# Properties predicted by machine learning for materials that may not exist (not first-principles results)

According to ML-r2SCAN, MgPdZn₄ [I4/mcm] has a lowest plasma frequency of 6.00 eV.

According to ML-r2SCAN, SrLaHf₁₀ [P2₁/m] has a unscreened plasma energy of free electrons of 2.35 eV.

At the ML-HSE06 level, K₃InBi₂(100) surface [Ibam] (from the bulk band edges) shows an electron affinity of 2.22 eV.

According to ML-r2SCAN, NiZnSn2As4 [I-4] has a largest shear thickness coupling k2 of 0.3 %.

At the ML-r2SCAN+rVV10 shifted to the HSE06 gap level, CaBeZn₇Hg₇S₁₆ [P3m1] shows a refractive index at 589 nm (along c) of 2.73.

At the ML-r2SCAN+rVV10 with HSE06 band edges level, a film of rhombohedral RbLuS₂(101̄4) on cubic CdTe(111)A, fit 2 shows a conduction offset (film less substrate) of 0.91 eV.

At the ML-r2SCAN level, VZr2Pt [Cmcm] shows a Poisson ratio of 0.333.

At the ML-r2SCAN level, the (011) surface of Co2Ba2O7 [P21/c] shows a tensile surface stress averaged over directions of 0.40 N/m.

At the ML-r2SCAN level, MnTi5N6 [C2/m] shows an elastic constant (C12) of 149 GPa.

At the ML-r2SCAN+rVV10 level, Fm-3m Ar(110) on R-3m B6O(0001) shows an interface dipole of -0.16 eV.

At the ML-r2SCAN level, TaCr [Pm] shows a predicted band gap with spin-orbit coupling of 0.00 eV.

At the ML-r2SCAN+rVV10 shifted to the HSE06 gap level, C10H8SnN6O4S2 [P-1] shows a refractive index at 589 nm of 2.00.